Values estimated by a neural network for known or invented materials.

With ML-r2SCAN meta-GGA, we obtain for a-Se-In-S-Ge (26 at.% In, 20 at.% S and 19 at.% Ge, balance Se) (remark: a learned potential made the glass) a total dielectric constant (electronic + ionic) of 19.2.
With ML-r2SCAN meta-GGA, we obtain for a-S-Ge-In-As (25 at.% Ge, 19 at.% In and 9 at.% As, balance S) (remark: a learned potential made the glass) a total dielectric constant (electronic + ionic) of 19.4.
Calculations on amorphous Cu92La5W3 oxide with ML-r2SCAN meta-GGA (remark: a learned potential made the glass) yield a total dielectric constant (electronic + ionic) of 14.6.
Calculations on amorphous barium zinc silicon oxide (Ba$_{0.48}$Zn$_{0.47}$Si$_{0.05}$O$_{1.05}$) with ML-r2SCAN meta-GGA (remark: a learned potential made the glass) yield a total dielectric constant (electronic + ionic) of 14.6.